Estimates, from a fitted model

For each compound: ML-estimated band gap [eV]; ML-estimated total thermal conductivity [W m⁻¹ K⁻¹]; ML-estimated melting temperature [K]
Li3TbFe4O12 is 0.53 4.48 1384
RuS1.773O0.197 is 1.3 12.3 1717
Cs0.02Rb1.98KBiCl6 is 3.3 0.492 852
Gd0.9Pr0.1N is 1.3 4.06 2409
SbDyTeSe2 is 0.52 0.79 1271
K3Ca2Y4SbS12 is 2.4 1.13 1421
Na2Ga2GeO6 is 4.5 4.05 1364
BaNb3.6Ta0.4O11 is 3.3 1.49 1722